A fitted model's guesses for materials that may not exist (not calculations):

[ML-r2SCAN] NiAu5Zn6 (Immm): lowest plasma frequency ωp = 7.58 eV
[ML-r2SCAN] NaLa4AuO8 (Cmmm): energy offset between the first and second valence bands = 0.036 eV